Estimated by a model fitted to DFT

surrogate DFT-r2SCAN predicts that aluminum interstitial migration in α-quartz germanium(IV) oxide (1- charge state) has a migration barrier of 1.95 eV.